At the ML-DFT (r2SCAN) level, Ca2RuO5 [Pna21, #33] shows a direction-averaged phonon thermal conductivity of the isotopically pure crystal at 300 K from the Boltzmann transport equation with r2SCAN of 2.56 W/(m K). At the ML-DFT (r2SCAN) level, CsInAgSbO6 [R-3] (at 300 K) shows an isotopically pure lattice thermal conductivity of 5.7 W/(m K). At the ML-DFT (r2SCAN) level, Sr2Fe2SiO7 [P21, #4] (at T = 300 K) shows an isotopically pure lattice thermal conductivity of 2.09 W/(m K). According to ML-DFT (r2SCAN), Cu2HgSiSe2S2 [C2, #5] (at T = 300 K) has an isotopically pure lattice thermal conductivity of 1.31 W/(m K).